Neural-network predictions (not first-principles results)

With ML-r2SCAN+rVV10 with HSE06 band edges, we obtain for the cubic BaO(100)/zinc-blende ZnTe(110) interface a VBO (BaO relative to ZnTe) of -0.5 eV.